Learned estimates of DFT results for known or invented materials

With ML-r2SCAN+rVV10, against HSE06's band edges, we obtain for substitutional Te on the I site in Rb3K3Sn2O3I4 (P-3m1, trigonal) a defect's deepest level, from the nearer band edge of 1.15 eV.